Formula; Theory; Remark; E_F − E_v at the interface [eV]
Ta (111) deposited on LaSF (001); ML-r²SCAN+rVV10 with HSE06 band edges; this method failed a lab check; 2.6
Au (100) deposited on YCuO2 (10-10); ML-r²SCAN+rVV10 with HSE06 band edges; this method failed a lab check; 1.6
TiAl3 (001) deposited on MgCN2 (11-20); ML-r²SCAN+rVV10 with HSE06 band edges; this method failed a lab check; 3.4
Hf3AlN (001) deposited on Y2SiO5 (10-1); ML-r²SCAN+rVV10 with HSE06 band edges; this method failed a lab check; 5.1
Al (110) deposited on Nd2O2Te (103); ML-r²SCAN+rVV10 with HSE06 band edges; "this method failed a lab check; 4f levels left out"; 1.5
TiIr3 (100) deposited on ZnGa2Se4 (100); ML-r²SCAN+rVV10 with HSE06 band edges; this method failed a lab check; 1.0
Pt2Ge3 (100) deposited on Cu2GeS3 (010); ML-r²SCAN+rVV10 with HSE06 band edges; this method failed a lab check; 0.6
Ta (110) deposited on hexagonal MoS2 (0001); ML-r²SCAN+rVV10 with HSE06 band edges; this method failed a lab check; 0.7
TaIr3 (111) deposited on PbS (111); ML-r²SCAN+rVV10 with HSE06 band edges; this method failed a lab check; 0.5
CuAu (001) deposited on CuRhO2 (01-12); ML-r²SCAN+rVV10 with HSE06 band edges; this method failed a lab check; 1.1
P-6m2 MoC(10-10) on P3121 GeO2(10-10), fit 3; ML-r²SCAN+rVV10 with HSE06 band edges; this method failed a lab check; 4.1
P42/mnm RuO2(100) on P4/nmm LaOCl(001), fit 2; ML-r²SCAN+rVV10 with HSE06 band edges; this method failed a lab check; 2.3